Every entry in this file is a machine-learned estimate of what the listed functional would return, not a calculated or measured result. Some random noise has been added.

Our surrogate HSE06 estimate of the defect binding energy (pair and separate parts all uncharged, positive means bound) for a pair of adjacent defects in rhombohedral LaAlO3 comprising a single Si atom replacing La and vanadium substituting for La is 1.9 eV.
For a layer of Ni(111) on a substrate of PtCoO2(01-12) (delafossite structure) with 2.9 S atoms per square nanometre sandwiched between them (remark: this method has passed no lab check, and failed one on pairs that react), the surrogate r2SCAN+rVV10 work of separation after relaxation is 1.5 J/m².
For CuZn(110) bonded to molybdenum disilicide-type WSi2(001) with 8.1 atoms of N per square nanometre in between (remark: this method has passed no lab check, and failed one on pairs that react), surrogate r2SCAN+rVV10 gives the work of separation (relaxed, with the impurity staying on whichever surface gives the lower energy) as 1.96 J/m².
We consider an interstitial O atom paired with an interstitial vanadium atom at nearest-neighbour distance in SiGe, ordered as zinc blende (the real alloy is random), for which the surrogate HSE06 defect binding energy (pair and separate parts all uncharged, positive means bound) is 0.5 eV.
Entry for the Co interstitial sitting between the Sr (fcc) film and the Si(110) surface (remark: an idealized interface): surrogate r2SCAN segregation energy (minimum dopant energy over interface sites minus its energy within the semiconductor) = -1.6 eV.
System: one B atom in place of a host Ga atom paired with Hf occupying one Ga site at nearest-neighbour distance in zinc-blende GaP; functional: surrogate HSE06; neutral-pair binding energy (positive when the pair is more stable than its separate neutral parts): about 0.3 eV.
Turning to the complex formed when O at an interstitial site joins a vacancy with one Sb on neighbouring lattice sites in Ge, the surrogate HSE06 attachment energy (one extra neutral interstitial joining a neutral cluster, positive if bound) amounts to 1.90 eV.
Estimated interface segregation energy (referenced to the dopant inside the semiconductor, negative if the best interface site attracts it) for YRh2 on Si(001) with one Sb atom in place of a host Si atom at the interface (remark: an idealized interface) (surrogate r2SCAN): about -0.4 eV.
Turning to an empty Mo lattice site with substitutional In on the Mo site as its nearest neighbour in bulk 2H-MoS2 (remark: all defects neutral), the surrogate HSE06 pairwise binding energy amounts to 0.8 eV.
The surrogate HSE06 prediction for the interstitial trapping energy (energy before capture minus energy after, neutral charge states throughout) of germanium containing one H atom in an interstitial position attached to a cluster of one C substituted next to a vacancy is 3.48 eV.
The segregation energy (final minus initial energy as the dopant leaves the semiconductor interior for the best interface site) that surrogate r2SCAN assigns to substitutional Al on the Si site sitting between the ScGe (CrB type) film and the SiGe(001) surface (remark: an idealized interface) is -0.95 eV.
Within the surrogate HSE06 approximation, the neutral binding energy (referenced to the two isolated neutral defects, positive if pairing is favoured) for zinc-blende GaP containing the Cl-on-P substitution and the Ga vacancy as nearest neighbours takes the value 4.1 eV.
We consider N on a host lattice site at an interface site in the YCu2/Si(111) stack (remark: an idealized interface), for which the surrogate r2SCAN interfacial dopant segregation energy is -2.9 eV.
Evaluating the pair stabilization energy (energy saved by combining two neutral defects into a neutral complex) for a pair of adjacent defects in Cu2O comprising the Na_i defect and the Pd interstitial with surrogate HSE06 gives 1.5 eV.
The defect-defect binding energy that surrogate HSE06 assigns to Bi substituting for P directly beside one C atom in an interstitial position in zinc-blende InP (remark: all defects neutral) is 0.2 eV.
Based on surrogate HSE06, the binding energy (neutral pair relative to its separate neutral parts, positive if bound) for Nb at an interstitial site immediately neighbouring N occupying one Ge site in SiGe, ordered as zinc blende (the real alloy is random) is estimated at about 2.2 eV.
